Surrogate-model predictions

Formula  Space group  Case  Theory  Result
4H-SiC  -  1NN complex of the Sn-on-C substitution with one Si atom in place of a host C atom  ML-estimated HSE06  binding energy (positive if they attract) (Si_C(+1) + Sn_C(+1) → Si_C–Sn_C(+2)) 0.88 eV
rutile TiO2  -  O monovacancy next to the Be-on-Ti substitution  ML-predicted HSE06  E_B (neutral) 5.54 eV
baddeleyite-type HfO2  -  nearest-neighbour pair of a single Cu interstitial and a single Nb atom replacing Hf  ML-HSE06  neutral binding energy 1.23 eV
β-Si3N4  -  first-neighbour pair formed by B on the Si sublattice and one Sn atom in place of a host Si atom  ML-HSE06  binding energy (positive if they attract) (between neutral defects) 0.32 eV
zinc-blende InP  -  Be on In's site next to interstitial K  surrogate HSE06  neutral-state association energy 1.8 eV
rhombohedral LaAlO3  R-3c  B_Al-N_O pair  surrogate HSE06  fixed-charge binding energy (q = 0) 0.47 eV
c-Si  -  interstitial Ni paired with a vacant Si site at nearest-neighbour distance  ML-predicted HSE06  energy released by the reaction v_Si(-2) + Ni_i(0) → v_Si–Ni_i(-2) 1.5 eV
zinc-blende AlAs  F-43m  interstitial Mn directly beside an extra Cu atom between lattice sites  ML-HSE06  energy gain upon Cu_i(+1) + Mn_i(+2) → Cu_i–Mn_i(+3) -0.45 eV